Please note that all values here are machine-learned estimates of the indicated method's results, not actual calculations or measurements. Some random noise has been added.

Within the surrogate r2SCAN approximation, the dopant segregation energy for one Nb atom in an interstitial position at the interface of PdGe on Si(111) (remark: an idealized interface) takes the value -1.6 eV.
Surrogate r2SCAN predicts the interface segregation energy (lowest-energy interface site minus semiconductor bulk site) for the Bi_Si substitutional defect at the boundary between SiGe(001) and a film of Re (remark: an idealized interface) to be -1.0 eV.
The short answer is that the surrogate r2SCAN segregation energy for a substitutional B atom at the interface of Si(001) with an overlayer of W (bcc) (remark: an idealized interface) is about -0.61 eV.
Here the segregation energy per dopant atom for the Ti_i defect at an interface site in the LaSi2/SiGe(001) stack (remark: an idealized interface) is given by surrogate r2SCAN as -2.0 eV.
In this work, the interfacial segregation energy (energy at the preferred interface site, taking the semiconductor interior as zero) for a-Tm0.9Zn0.1O1.45 on Ge(001) with one Cl atom in an interstitial position at the interface (remark: an idealized interface; a learned potential made the glass) at the surrogate r2SCAN level is -1.6 eV.
The table lists the surrogate r2SCAN interface segregation energy for Mn at an interstitial site placed at the ScNiSi-on-Si(111) interface (remark: an idealized interface) as -1.2 eV.
The energy of segregation (dopant at the optimal interface site minus dopant in the semiconductor) for a single Ta interstitial where Ti2AlC meets SiGe(001) (remark: an idealized interface), according to surrogate r2SCAN, is about -3.3 eV.
